Estimates for ideal, clean interfaces

With ML-estimated r²SCAN+rVV10, we obtain for molybdenum diphosphide (021) on top of tantalum(110) an interfacial work of separation of 4.19 J m-2.
With ML-estimated r²SCAN+rVV10, we obtain for P63/mmc Mg(10-10) on P-31m BaSb2O6(10-12) (remark: this method failed a lab check: work of separation) an interfacial work of separation of 2.27 J m-2.